Machine-learning estimates, not calculations

Task: estimate the surrogate r²SCAN+rVV10 result for ScAlCO (01$\bar{1}$2) [R$\bar{3}$m] deposited on SiO$_{2}$ (001) [I$\bar{4}$2d].
Answer: work of separation per unit area 1.49 J/m2

Q: What does surrogate r²SCAN+rVV10 give for TaN (10$\bar{1}$0) [P$\bar{6}$m2] deposited on CuAu$_{3}$ (100) [Pm$\bar{3}$m]?
A: The work of separation per unit area is 1.82 J/m2.

Task: estimate the surrogate r²SCAN+rVV10 result for Gd$_{2}$BiO$_{2}$ (001) [I4/mmm] deposited on Ru$_{4}$Si$_{3}$ (001) [Pnma].
Answer: work of separation per unit area 2.94 J/m2

Task: estimate the surrogate r²SCAN+rVV10 result for Mo$_{3}$Ga (100) [Pm$\bar{3}$n] deposited on MoB (001) [I4$_{1}$/amd].
Answer: work of separation per unit area 4.67 J/m2

Q: What does surrogate r²SCAN+rVV10 give for TaNi$_{2}$ (110) [I4/mmm] deposited on NdTe (100) [Fm$\bar{3}$m]?
A: The work of separation per unit area is 2.1 J/m2.

Task: estimate the surrogate r²SCAN+rVV10 result for Tc (10$\bar{1}$0) [P6$_{3}$/mmc] deposited on Ta$_{3}$B$_{2}$ (111) [P4/mbm].
Answer: work of separation per unit area 5.98 J/m2

Task: estimate the surrogate r²SCAN+rVV10 result for Gd$_{3}$NbO$_{7}$ (010) [Cmcm] deposited on C (100) [Fd$\bar{3}$m].
Answer: work of separation per unit area 2.59 J/m2

Task: estimate the surrogate r²SCAN+rVV10 result for Pm-3m MgPd(111) on F-43m GaP(111)A (remark: this method failed a lab check: work of separation).
Answer: work of separation per unit area 2.26 J/m2